Approximate values from a learned model for possibly hypothetical materials (not simulated directly):

We ran ML-r2SCAN+U on Ta8O21 (P-1) and found that its estimated dE_g^dir/d ln V is -2.0 eV.
When HoTaS4 (C2/c) is calculated with ML-r²SCAN, the frequency of the strongest IR mode is 286 cm⁻¹.
We ran ML-r2SCAN shifted to the HSE06 gap on CuAl2SiBS7 (P3_1) and found that its estimated absorption onset energy minus bandgap is 0.30 eV.
We ran ML-r2SCAN shifted to the HSE06 gap on Fe2Ge2O7 (P2_1/c) and found that its n∞ is 1.9.
We ran ML-r2SCAN+rVV10 shifted to the HSE06 gap on GeSeP (P1) and found that its lowest photon energy with direct absorption coefficient α_dir ≥ 1 μm⁻¹ is 1.7 eV.
When Nb6RhCu (I4/mmm) is calculated with ML-r²SCAN, the position of the lowest plasmon resonance is 13 eV.
We ran ML-r²SCAN on Tb4ZnGa12 (Im-3m) and found that its ε2^inter(0.75 eV) is 74.
We ran ML-r²SCAN on CaLa2HfP4 (P2/m) and found that its stiffness matrix element C11 is 146 GPa.
When V6CN2 (P-31m) is calculated with ML-r²SCAN, the largest sphere-integrated spin magnetic moment is 0.3 Bohr magnetons.
When the tetragonal NbP(103)/orthorhombic InGaN2(100) [wurtzite (11-20)] interface is calculated with ML-r2SCAN+rVV10 with HSE06 band edges (remark: this method failed a lab check), the φBp is 1.7 eV.
When PdSnLa (F-43m) is calculated with ML-r²SCAN, the unscreened plasma energy of the conduction electrons is 3.7 eV.
When Ti4PdB6 (P-6m2) is calculated with ML-r²SCAN, the ε2^inter(3 eV) is 15.
When Cs4Ca2TmPaZnTe9 (P21) is calculated with ML-r2SCAN+rVV10, the DOS effective mass m*_DOS (holes) is 1.8 mₑ.
When SbK2VCl6 (Pm) is calculated with ML-r2SCAN+U+rVV10, the ΔE to next VB (same spin) is 0.04 eV.
We ran ML-r²SCAN on K6Ta3Nb3Se12(BSe3)4 (P-62m) and found that its Young's modulus of elasticity is 25 GPa.
When C28H40Mg2 (P-1) is calculated with ML-r2SCAN + spin-orbit coupling, the CB spin-splitting coefficient α is 0.000 eV Å.
We ran ML-r²SCAN on RhCu4Zn5 (P4/mmm) and found that its stiffness matrix element C12 is 133 GPa.
When Sr2GaGeP (P2_1/m) is calculated with ML-r2SCAN + spin-orbit coupling, the CB spin-splitting coefficient α is 0.000 eV Å.
When Ba2MgIn3 (Cm) is calculated with ML-r²SCAN, the real part of the dielectric constant at a wavelength of 633 nm is 1.
When Sr4Zn3Ga8Fe3Ni2 (P1) is calculated with ML-r²SCAN, the estimated band gap with SOC is 0.0 eV.
We ran ML-r²SCAN on Ca3MoSeO9 (Cmcm) and found that its hole–LO-phonon Fröhlich coupling αh is 7.
When K2(OH)Br (P2_1/m) is calculated with ML-r2SCAN+rVV10 and r2SCAN, the Eb (electron polaron) is 105 meV.
We ran ML-r²SCAN on CaZrWO6 (P-31c) and found that its estimated band gap volume deformation potential is -0.8 eV.
We ran ML-r2SCAN shifted to the HSE06 gap on Na2Hf(PO4)2 (P-3) and found that its ideal solar conversion efficiency of a 0.5 micron thick PV cell without phonon-assisted absorption is 0 %.